Estimated by a model fitted to DFT

When As on the Hf site paired with W at a Hf site in ferroelectric orthorhombic HfO2 is calculated with ML-HSE06, the binding energy (attraction positive) for As_Hf(-3) + W_Hf(-1) → As_Hf–W_Hf(-4) is 0.06 eV.